crystal, space group, method, cohesive energy [eV/atom]
nickel gallium sulfide (Ni9Ga2S2), I-4m2, ML-DFT-r2SCAN, 4.41
Th2CdCaAs2N2, Pccm, ML-r2SCAN+rVV10, 5.43
hafnium aluminum silicide (HfAl6Si2), P-62m, ML-DFT-r2SCAN, 4.18
magnesium aluminum titanium oxide (MgAl2Ti3O10), P-1, ML-DFT-r2SCAN, 6.49
Ac2C2N, I41/amd, ML-r2SCAN+rVV10, 6.27
CaZr2Zn3, P4/mmm, ML-DFT-r2SCAN, 3.20
La2Co7Ge3Te16, Cmcm, ML-r2SCAN+rVV10, 3.80
Nb12PdGa3, Pmmm, ML-DFT-r2SCAN, 5.85
CaYSc2Si2S2, R3m, ML-DFT-r2SCAN, 5.17
lead tin oxide (PbSnO4), Pc, ML-r2SCAN+rVV10, 4.44
Y4TmSn2Te3, R3, ML-r2SCAN+rVV10, 4.98
Sc6Ta3Sb6O2Cl, P-3m1, ML-DFT-r2SCAN, 5.24
Zn4Ga28Ni5Ag35Sn8, C2/m, ML-DFT-r2SCAN, 2.93
LiMgPtSn, F-43m, ML-DFT-r2SCAN, 3.74
NaSr2Zn7In7Te14, Fm-3m, ML-DFT-r2SCAN, 2.69
intermetallic V2CrAl, Ama2, ML-DFT-r2SCAN, 4.21